Values estimated by a neural network (not calculations):

[ML-DFT-r2SCAN] Pr3YSb2O4 (P-42c), neutral Pr vacancy, Pr-rich: defect formation energy = 6.80 eV
[ML-r2SCAN+rVV10 with HSE06 band edges] AuIn2 (111)/ML PdS2 (remark: this method failed a lab check): electron injection barrier = 0.48 eV
[ML-DFT-r2SCAN] CuMgP4O12(11-2) (C2/c, No. 15): surface energy σ = 0.69 J/m²
[ML-DFT-r2SCAN] ordered CdTe0.25S0.75(102) (I-42m, No. 121): ionization potential = 6.01 eV
[ML-r2SCAN+rVV10] Al12Ga8Sb13As9 (R-3m, No. 166): E_f = -0.31 eV/atom
[ML-DFT-r2SCAN] YGa3N4 (P63mc, No. 186): ε_∞ = 5.94
[ML-DFT-r2SCAN] MgBiO3(10-1) (P21/c, No. 14), from the bulk band edges: ionization potential = 5.61 eV
[ML-r2SCAN+U] Co2P2O7·2H2O (P21/c, No. 14): estimated electronic band gap = 3.66 eV
[ML-r2SCAN+rVV10 on a learned potential's paths] MgCoGaO4 (Imma), O migration by the vacancy mechanism, charge: -2, path: the easiest: migration energy barrier = 1.19 eV
[ML-DFT-r2SCAN] Sn impurity in Ti at T = 700 K: grain-boundary segregation free energy ΔG_seg = -0.23 eV
[ML-DFT-r2SCAN] K2RbAgOsO4 (C2), at 300 K: phonon thermal conductivity of the isotopically pure crystal = 0.84 W/m·K
[ML-r2SCAN+rVV10 with HSE06 band edges] Pb(111) on ScN(001) (rock salt structure): electron injection barrier = -0.18 eV
[ML-DFT-r2SCAN] YTeP3O3F10 (Pmm2, No. 25): estimated electronic band gap = 2.75 eV
[ML-r2SCAN+rVV10] Ba2Sc2O5 (P-3m1), (0001) surface: ionization potential = 4.30 eV
[ML-DFT (LDA)] SrAg2 (Imma, No. 74): estimated electronic band gap = 0.00 eV
[an ML model of a dielectric-dependent hybrid+SOC] β-Al0.75In0.25GaO3/β-Al1.25Ga0.75O3 on β-Al1.25In0.5Ga0.25O3(001) (remark: this method failed a lab check): valence band offset (β-Al0.75In0.25GaO3 relative to β-Al1.25Ga0.75O3) = 0.16 eV
[ML-r2SCAN with HSE06 band edges] CuTe on GaN(000-1) (remark: this method failed a lab check): electron injection barrier = 1.98 eV
[ML-r2SCAN with HSE06 band edges] Au3Cu/c-BN (110) contact (remark: this method failed a lab check): electron injection barrier = 2.47 eV
[ML-DFT-r2SCAN] Y2N(102) (I41/amd, No. 141): surface energy σ = 1.25 J/m²
[ML-r2SCAN with HSE06 band edges] Al8SbAs7 (F-43m), Si on Al's site, in the growth that favours it most (remark: further charges may be stable): energy of defect formation with the Fermi level at the gap centre = 0.53 eV
[ML-DFT-r2SCAN] MgGa2ThN4 (I-42m), (102) surface: surface energy σ = 1.38 J/m²
[ML-r2SCAN+rVV10] ordered Mg0.75Hg0.25Se (P-43m, No. 215): mean linear CTE at 300 K = 4.6 ×10⁻⁶ K⁻¹
[ML-DFT-r2SCAN] LiMgB13C(100) (Immm, No. 71): F adsorption energy (r2SCAN) = -2.38 eV
[ML-r2SCAN+rVV10] fcc Pt (100)/orthorhombic ScAlN2 (100) [wurtzite (11-20)] (remark: this method failed a lab check): ideal work of separation = 3.03 J/m²
[ML-PBEsol+U] RaNi2(PO4)2 (R-3, No. 148) (remark: without LO-TO splitting): highest-frequency Γ mode without LO–TO splitting = 1108 cm⁻¹
[ML-r2SCAN+rVV10] amorphous Co21Mg11Ge5Se63 (remark: a learned potential made the glass): Young's modulus = 33.1 GPa
[ML-r2SCAN+rVV10 with HSE06 band edges] Im-3m W(100) on I222 Ag2BaSnSe4(001) (remark: this method failed a lab check): electron injection barrier = 0.75 eV
[ML-DFT-HSE06] a-La0.57Al0.43O1.23N0.18 (remark: a learned potential made the glass): estimated energy gap including band tails = 4.04 eV
[ML-r2SCAN+U] Ho4V8Ga2O23 (P-1, No. 2) (remark: without LO-TO splitting): highest-frequency Γ mode without LO–TO splitting = 742 cm⁻¹
[ML-r2SCAN+rVV10] Zr3GeN (P42/nmc, No. 137): shear modulus = 74 GPa
[ML-DFT-r2SCAN] Er2HfS5 (C2/m, No. 12): bulk modulus B = 49.3 GPa
[ML-r2SCAN+rVV10] Na6MnSi3Ag2P2S15 (P-4, No. 81): effective mass of holes = 6.3 m_0